A fitted model's guesses for possibly hypothetical materials

With ML-r2SCAN meta-GGA, we obtain for amorphous N43Ge36Nb9H12 at 2.639 g/cm³ (remark: a learned potential made the glass) an ε(0) of 13.
With ML-r2SCAN meta-GGA, we obtain for amorphous Si63Co13B13Ti11 oxide (remark: a learned potential made the glass) an ε(0) of 5.0.
With ML-r2SCAN meta-GGA, we obtain for Ni5GaAs (space group No. 123) a plasma frequency ωp of 2.6 eV.
Calculations on Ni3Sn4(100) (C2/m)/Si(110) (Fd-3m) with ML-r²SCAN+rVV10 (remark: this method failed a lab check) yield a work per unit area to separate the interface into two free surfaces of 2.8 J/m².